Machine-learning estimates, not calculations

formula & functional & remark & work of separation [J/m²] \\
\hline
NbGe$_2$ (10-10) [P6$_2$22]/ScAlN$_2$ (010) [Pmc2$_1$] [wurtzite (10-10)] junction & surrogate r2SCAN+rVV10 & this method failed a lab check: work of separation & 2.63 \\
SnSe$_2$ (0001) [P-3m1]/GaP (110) [F-43m] junction & surrogate r2SCAN+rVV10 & - & 0.2 \\
Rh(111) on Mo2N(100) (anti-anatase structure) & surrogate r2SCAN+rVV10 & this method has passed no lab check, and failed one on pairs that react & 4.19 \\
SrMnO$_3$ (110) [Pm-3m]/Cu$_3$NbSe$_4$ (110) [P-43m] junction & surrogate r2SCAN+rVV10 & - & 0.93 \\
SnF$_4$ (001) [I4/mmm]/Cu$_2$ZnGeSe$_4$ (001) [I-42m] junction & surrogate r2SCAN+rVV10 & - & 0.43 \\
Ta$_4$N$_5$ (100) [I4/m]/CuAu (101) [P4/mmm] junction & surrogate r2SCAN+rVV10 & - & 2.18 \\
Ti$_6$Ge$_5$ (011) [Ibam]/Dy (0001) [P6$_3$/mmc] junction & surrogate r2SCAN+rVV10 & - & 2.71 \\
half-Heusler LiZnN(110)/rhombohedral RbLaS2(10-14) junction & surrogate r2SCAN+rVV10 & - & 0.61 \\
Cr (110) on top of CaMoO$_4$ (112) (scheelite type) & surrogate r2SCAN+rVV10 & this method failed a lab check: a work of adhesion's change between two substrates & 1.43 \\
Pmmn Cu3Al(021) on I4/mmm ZrAl3(001) & surrogate r2SCAN+rVV10 & - & 2.97 \\
Co$_2$Si (101) [Pnma]/NdGa$_2$ (0001) [P6/mmm] junction & surrogate r2SCAN+rVV10 & - & 3.67 \\
Immm V3B4(001) on C2/m SrBi2O4(100) & surrogate r2SCAN+rVV10 & this method failed a lab check: work of separation & 1.53 \\
Zr$_2$Si (101) [I4/mcm]/Na (100) [Im-3m] junction & surrogate r2SCAN+rVV10 & - & 1.06 \\
Pm-3m MgPd(100) on P63/mmc Ti3AlC2(0001) & surrogate r2SCAN+rVV10 & - & 4.08 \\
Al (110) [Fm-3m]/Lu (0001) [P6$_3$/mmc] junction & surrogate r2SCAN+rVV10 & - & 2.78 \\
CaTi$_2$O$_4$ (010) [Cmcm]/Ti$_3$AlC (111) [Pm-3m] junction & surrogate r2SCAN+rVV10 & - & 3.79 \\